## ordered MgSiAs1.5P0.5 [C2], Si-site Al, in the growth that favours it most
ML-r2SCAN with HSE06 band edges results
remark: further charges may be stable
formation energy at the VBM for charge state -1: 1.43 eV

## MgHg2Se3 [Imm2], Fe on Mg's site, in the growth that favours it most
ML-r2SCAN+rVV10 with HSE06 band edges results
remark: further charges may be stable
formation energy at the VBM for charge state -1: 1.94 eV

## indium(III) borate [R-3c], O-site As, in the growth that favours it most
ML-r2SCAN with HSE06 band edges results
remark: further charges may be stable
formation energy at the VBM for charge state -1: 7.57 eV

## BaAg2GeS5 [P1], S-site Mg, in the growth that favours it most
ML-r2SCAN with HSE06 band edges results
remark: further charges may be stable
formation energy at the VBM for charge state -1: 3.44 eV